Li_Sr in Sr4Hf3SnO12 (space group P-1, #2) was studied in ML-r2SCAN with HSE06 band edges (remark: further charges may be stable), where its acceptor level (0/-1) above E_v equals 0.98 eV. Within ML-RPBE, the (321) surface of Au (space group Pm-3n) is found to have a DFT-RPBE adsorption energy E_ads of O of 2.46 eV. ordered BeFeSi1.2Sn0.8 (space group I-4m2, #119) was studied in ML-r²SCAN, where its incompressibility equals 122 GPa. Within ML-r2SCAN+rVV10, a-Hf–La–Bi–O (29.9 at.% Hf, 2.7 at.% La, 1.4 at.% Bi and 66 at.% O) (remark: a learned potential made the glass) is found to have a Young's modulus (Y) of 138 GPa. a-Ba–Al–Y–O (26.2 at.% Ba, 15.4 at.% Al, 3.6 at.% Y and 54.8 at.% O) was studied in ML-r²SCAN (remark: a learned potential made the glass), where its static dielectric constant equals 14.3. Within ML-HSE06, amorphous Fe37Y29Ge29Ti5 oxide (remark: a learned potential made the glass) is found to have an estimated E_g (with band tails) of 4.43 eV. Within ML-r²SCAN, HfOF2 (space group P2_1/c, #14) is found to have an average electron effective mass of 2.27 m_0. LaAg5Cu2 (space group I4/mmm, #139) was studied in ML-r²SCAN, where its estimated band gap E_g equals 0.00 eV. Within ML-r²SCAN, the (311) AcK4Hg surface (space group F-43m, #216) is found to have a surface energy γ of 0.19 J m-2. Mn2Ni8Bi4AlGe (space group R-3m) was studied in ML-r²SCAN, where its shear modulus G equals 35.8 GPa. V_S in Cu2CdSnSSe3 (space group Cm, #8) (at the chemical potential limit most favorable to the defect) was studied in ML-r2SCAN+rVV10 with HSE06 band edges (remark: further charges may be stable), where its formation energy with the Fermi level at midgap equals 1.15 eV. Within ML-HSE06, the (10-10) hexagonal β-CuSCN surface (from the bulk band edges) is found to have an E_vac − E_VBM of 5.55 eV. the (110) CaNi2 surface (space group Fd-3m, #227) was studied in ML-r²SCAN, where its work function φ equals 3.35 eV. SrHfO3/PbZrO3 on NdScO3(001) was studied in an ML model of a dielectric-dependent hybrid + SOC (remark: this method failed a lab check), where its valence band offset of the first layer with respect to the second layer equals -1.29 eV. Within ML-r2SCAN with HSE06's shift, a-Hf–Ti–O (23.7 at.% Hf, 9.7 at.% Ti and 66.7 at.% O) (remark: a learned potential made the glass; this method failed a lab check) is found to have an estimated Tauc optical gap of 4.29 eV. ordered Ba0.25Sr0.75CoB (space group P4/nmm, #129) was studied in ML-r2SCAN, quasi-harmonic to first order, where its mean linear thermal expansion coefficient at room temperature from r2SCAN equals 11.1 10⁻⁶/K.